Estimates for ideal, clean interfaces

Crystal & Theory & Remark & Work of separation [J/m²] \\
\hline
film of cubic MgPd (100) on hexagonal TiB$_2$ (0001) & ML-predicted r2SCAN+rVV10 & - & 4.5 \\
film of cubic AcH$_2$ (111) on hexagonal Ta$_2$GaC (0001) & ML-predicted r2SCAN+rVV10 & - & 2.42 \\
film of cubic GaAs (111)A on rhombohedral KErTe$_2$ (0001) & ML-predicted r2SCAN+rVV10 & - & 0.27 \\
film of hexagonal La (0001) on D0a TaNi$_3$ (001) & ML-predicted r2SCAN+rVV10 & - & 3.51 \\
film of rhombohedral RbDyS$_2$ (0001) on monoclinic V$_2$O$_5$ (001) & ML-predicted r2SCAN+rVV10 & - & 0.53 \\
O-terminated PdCoO$_2$ (0001)–Mo (110) interface & ML-predicted r2SCAN+rVV10 & this method has passed no lab check, and failed one on pairs that react & 4.45 \\
Fm-3m CdO(100) on P41212 SiO2(100) & ML-predicted r2SCAN+rVV10 & - & 2.02 \\
Pd(001) on ScN(001) (rock salt structure) & ML-predicted r2SCAN+rVV10 & this method failed its lab check & 2.07 \\
film of cubic Ge (110) on hexagonal SrAgP (10$\bar{1}$0) & ML-predicted r2SCAN+rVV10 & - & 1.19 \\
film of trigonal ZrS$_2$ (0001) on trigonal InSiTe$_3$ (0001) & ML-predicted r2SCAN+rVV10 & - & 0.27 \\
F-43m NiMnSb(110) on I4/mmm In(101) & ML-predicted r2SCAN+rVV10 & - & 1.48 \\
film of cubic YZn (110) on rhombohedral Sb$_2$Te$_2$Se (0001) & ML-predicted r2SCAN+rVV10 & this method failed a lab check: work of separation & 1.69 \\
film of orthorhombic NiSi (001) on Heusler Co$_2$MnGe (111) & ML-predicted r2SCAN+rVV10 & - & 4.26 \\
film of fcc Ag (100) on cubic PmPo (100) & ML-predicted r2SCAN+rVV10 & - & 1.44 \\
film of pyroxene-type BiGaO$_3$ (001) on CsCl-type TlCl (100) & ML-predicted r2SCAN+rVV10 & - & 0.34 \\
film of tetragonal SnO (001) on cubic ZnGa$_2$O$_4$ (100) & ML-predicted r2SCAN+rVV10 & - & 0.81 \\